A fitted model's guesses for materials that may not exist:

ML-DFT (r2SCAN) predicts that amorphous Si<sub>0.38</sub>Al<sub>0.3</sub>B<sub>0.23</sub>Ge<sub>0.09</sub>O<sub>1.73</sub> (remark: a learned potential made the glass) has a DC dielectric constant of 4.83.

ML-DFT (r2SCAN) predicts that amorphous La53Si32Y15 oxynitride with 37% N (remark: a learned potential made the glass) has a DC dielectric constant of 21.0.

ML-DFT (r2SCAN) gives amorphous Hf<sub>0.53</sub>Al<sub>0.41</sub>Ge<sub>0.06</sub>O<sub>1.79</sub> (remark: a learned potential made the glass) a DC dielectric constant of 14.3.

ML-DFT (r2SCAN) gives amorphous Mn52Hf48 oxide (remark: a learned potential made the glass) a DC dielectric constant of 15.0.

ML-DFT (r2SCAN) predicts that amorphous Sn<sub>0.52</sub>Si<sub>0.41</sub>In<sub>0.07</sub>O<sub>1.97</sub> (remark: a learned potential made the glass) has a DC dielectric constant of 9.4.

ML-DFT (r2SCAN) predicts that amorphous Ca14Sb4Se62Te20 (remark: a learned potential made the glass) has a DC dielectric constant of 18.3.

ML-DFT (r2SCAN) predicts that amorphous Hf52Al36Sr12 oxide (remark: a learned potential made the glass) has a DC dielectric constant of 14.4.

ML-DFT (r2SCAN) gives amorphous Sn<sub>0.59</sub>Ti<sub>0.32</sub>In<sub>0.09</sub>O<sub>1.96</sub> (remark: a learned potential made the glass) a DC dielectric constant of 17.5.

ML-DFT (r2SCAN) predicts that amorphous Se<sub>0.55</sub>Ge<sub>0.26</sub>Sb<sub>0.11</sub>As<sub>0.08</sub> (remark: a learned potential made the glass) has a DC dielectric constant of 14.9.

ML-DFT (r2SCAN) gives amorphous Si77Sr13Al10 oxide (remark: a learned potential made the glass) a DC dielectric constant of 5.43.

ML-DFT (r2SCAN) gives amorphous Ta<sub>0.62</sub>Bi<sub>0.2</sub>Pb<sub>0.14</sub>Hf<sub>0.04</sub>O<sub>2.07</sub> (remark: a learned potential made the glass) a DC dielectric constant of 22.0.

ML-DFT (r2SCAN) gives amorphous N47Bi35B18 at 2.854 g/cm³ (remark: a learned potential made the glass) a DC dielectric constant of 19.6.